{"compound": "CuBi4Au5", "space_group": "P4/mmm", "method": "ML-r2SCAN meta-GGA", "G [GPa]": 15.3}
{"compound": "Na3CaAl7Se13", "space_group": "P21", "method": "ML-r²SCAN+rVV10", "G [GPa]": 14.9}
{"compound": "Mg2Ni4Ga3", "space_group": "Cmce", "method": "ML-r2SCAN meta-GGA", "G [GPa]": 48.9}
{"compound": "Mg3Au2Ge", "space_group": "P4/mmm", "method": "ML-r2SCAN meta-GGA", "G [GPa]": 20.2}
{"compound": "La12In2Te5S5", "space_group": "I4/mmm", "method": "ML-r²SCAN+rVV10", "G [GPa]": 33.6}
{"compound": "LaYF6", "space_group": "P321", "method": "ML-r²SCAN+rVV10", "G [GPa]": 45.6}
{"compound": "Tl2Nb2O7 pyrochlore", "method": "ML-r2SCAN meta-GGA", "G [GPa]": 76}
{"compound": "KLa2FeO6", "space_group": "P-1", "method": "ML-r²SCAN+rVV10", "G [GPa]": 37.1}
{"compound": "GaBPt", "space_group": "Pa-3", "method": "ML-r2SCAN meta-GGA", "G [GPa]": 42.0}
{"compound": "ordered Mg1.5Zn0.5Ga", "space_group": "Cmmm", "method": "ML-r2SCAN meta-GGA", "G [GPa]": 25.2}
{"compound": "AlRuO3", "space_group": "P-6m2", "method": "ML-r²SCAN+rVV10", "G [GPa]": 122}
{"compound": "Na6O(SeO4)2", "space_group": "Fm-3m", "method": "ML-r2SCAN meta-GGA", "G [GPa]": 23.7}
{"compound": "Ag2TaGa2", "space_group": "P4/mbm", "method": "ML-r2SCAN meta-GGA", "G [GPa]": 48.9}
{"compound": "Y2ScIn9", "space_group": "Pmm2", "method": "ML-r2SCAN meta-GGA", "G [GPa]": 27.3}
{"compound": "LaLuI6", "space_group": "P-1", "method": "ML-r²SCAN+rVV10", "G [GPa]": 7.0}
{"compound": "ScPd5Te", "space_group": "P63mc", "method": "ML-r2SCAN meta-GGA", "G [GPa]": 36.3}